Neural-network predictions for materials that may not exist

Nb₂Se₃(10-1)/SrMg₂Sb₂(0001) / ML-r²SCAN+rVV10 / shortest distance across: 2.65 Å
TiNb₃O₆(10-11)/Cu₃Al(100), lattice match 4 / ML-r²SCAN+rVV10 / shortest distance across: 1.83 Å
Pm-3m LaZn(111) on Fm-3m LaN(100), fit 2 / ML-r²SCAN+rVV10 / shortest distance across: 2.10 Å
Mo₂N(001)/Cr₅B₃(112), lattice match 3 / ML-r²SCAN+rVV10 / shortest distance across: 1.92 Å
Cmce BaSiN2(010) on Pnma NiGe(001) / ML-r²SCAN+rVV10 / shortest distance across: 2.49 Å
LiH(100)/Si(111), lattice match 3 / ML-r²SCAN+rVV10 / shortest distance across: 1.59 Å
CsO(010)/ScAlCO(10-11) / ML-r²SCAN+rVV10 / shortest distance across: 1.81 Å
Rb₂Se(111)/Bi₂O₂S(021) / ML-r²SCAN+rVV10 / shortest distance across: 2.77 Å
P6/mmm ScB2(10-11) on P-62m CaAgAs(10-10) / ML-r²SCAN+rVV10 / shortest distance across: 2.12 Å
Pm-3m LaCd(100) on R-3m Al4C3(0001) / ML-r²SCAN+rVV10 / shortest distance across: 2.73 Å
cubic HfO₂(110)/BaMg₂Sb₂(10-11), lattice match 2 / ML-r²SCAN+rVV10 / shortest distance across: 1.94 Å
P4/mmm NbRu(111) on P4/nmm SrHBr(001) / ML-r²SCAN+rVV10 / shortest distance across: 2.67 Å